Learned estimates of DFT results (not first-principles results)

Calculations on the (112) surface of Cu6PtO8 (Immm) with ML-r2SCAN yield a specific surface energy of 1.08 J/m². With ML-r2SCAN+rVV10, we obtain for amorphous tin gallium zinc oxide (Ga/(Sn+Ga+Zn) = 0.35, Zn/(Sn+Ga+Zn) = 0.29) (remark: a learned potential made the glass) a ΔEf of -1.80 eV per atom. With ML-r2SCAN, we obtain for Ag2Sn6Si (#189) a plasma energy ħω_p of 5.44 eV. Calculations on GaSiP (#160) with ML-HSE06 yield a predicted band gap of 1.56 eV.